Estimates, from a fitted model

# ML-estimated forbidden gap [eV]; ML-estimated heat of formation [eV/atom]
ZnIn0.05Si0.95P2 is 2.17 -0.42
CuF6N2Cl2 is 3.11 -0.86
Pr2MgPtO6 is 2.41 -2.76
KSc3SnSe7 is 1.27 -1.49
InBi2S4F is 1.37 -0.79
Mg2NdNbSe6 (C2/m) is 1.03 -1.39
K2Ag2Eu4V2O13 is 2.71 -2.65
SrRbBr3 is 6.26 -2.32
SrSm2O4 is 5.04 -3.58
ZnInSbS (R3m) is 0.97 -0.46
FeHSe0.9S0.1 is 1.20 -0.27
BaTe2O7 (I41/amd) is 2.87 -1.64
NBr is 3.26 0.23
K1.99Na0.01O2 is 3.24 -1.29
Pb0.9Ba0.1S is 0.93 -0.67
Nb2Tl4Te11 is 0.57 -0.31